{"compound": "Ca3 O6 Sr1 Zr1", "space_group": "Pca21, no. 29", "system": "temperature: 300 K", "method": "ML-r2SCAN+U", "lattice part of the thermal conductivity along c [W/mK]": 2.37}
{"compound": "Ho1 K1 Te4", "space_group": "P4/nbm, no. 125", "system": "temperature: 300 K", "method": "ML-r2SCAN+rVV10", "lattice part of the thermal conductivity along c [W/mK]": 0.75}
{"compound": "Al1 P1 Se4", "space_group": "P-42c, no. 112", "system": "temperature: 300 K", "method": "ML-r2SCAN+rVV10", "lattice part of the thermal conductivity along c [W/mK]": 1.00}
{"compound": "Be1 Cd1 Se2", "space_group": "I-42d, no. 122", "system": "temperature: 300 K", "method": "ML-r²SCAN", "lattice part of the thermal conductivity along c [W/mK]": 6.8}
{"compound": "F8 K1 Tl2", "space_group": "C2/m, no. 12", "system": "temperature: 300 K", "method": "ML-r²SCAN", "lattice part of the thermal conductivity along c [W/mK]": 1.09}
{"compound": "La3 Li1 S7 Si1", "space_group": "P63, no. 173", "system": "temperature: 300 K", "method": "ML-r²SCAN", "lattice part of the thermal conductivity along c [W/mK]": 3.00}
{"compound": "Co1 O5 Ti2", "space_group": "Cmcm, no. 63", "system": "temperature: 300 K", "method": "ML-r2SCAN+U", "lattice part of the thermal conductivity along c [W/mK]": 7.8}
{"compound": "Al6 Bi1 Fe1 O18 Sr6", "space_group": "R-3, no. 148", "system": "temperature: 300 K", "method": "ML-r2SCAN+U", "lattice part of the thermal conductivity along c [W/mK]": 1.89}
{"compound": "Ho2 O8 Sr1 Y2 Zn1", "space_group": "P21/c, no. 14", "system": "temperature: 300 K", "method": "ML-r²SCAN", "lattice part of the thermal conductivity along c [W/mK]": 2.31}
{"compound": "Rb4IBr3", "space_group": "Cmmm", "system": "at 300 K", "method": "ML-r2SCAN+rVV10", "lattice part of the thermal conductivity along c [W/mK]": 1.11}
{"compound": "BaSrH2Cl2", "space_group": "Pnma", "system": "at 300 K", "method": "ML-r²SCAN", "lattice part of the thermal conductivity along c [W/mK]": 1.87}
{"compound": "Al3 B4 O12 Y1", "space_group": "R32, no. 155", "system": "temperature: 300 K", "method": "ML-r²SCAN", "lattice part of the thermal conductivity along c [W/mK]": 10.7}
{"compound": "Cs3 K1 Li2 O8 P2", "space_group": "P1, no. 1", "system": "temperature: 300 K", "method": "ML-r²SCAN", "lattice part of the thermal conductivity along c [W/mK]": 0.69}
{"compound": "Sr3NiTiO6", "space_group": "R-3c", "system": "at 300 K", "method": "ML-r2SCAN+U", "lattice part of the thermal conductivity along c [W/mK]": 3.9}
{"compound": "As1 Au1 O4", "space_group": "C2/c, no. 15", "system": "temperature: 300 K", "method": "ML-r²SCAN", "lattice part of the thermal conductivity along c [W/mK]": 9.3}
{"compound": "B14 Fe7 H4 O46 Ti8", "space_group": "Ima2, no. 46", "system": "temperature: 300 K", "method": "ML-r2SCAN+U", "lattice part of the thermal conductivity along c [W/mK]": 6.9}